According to ML-r2SCAN, the (001) facet of Ba3Zn4O7 in Immm, No. 71 (from the bulk band edges) has an ionization potential of 3.0 eV.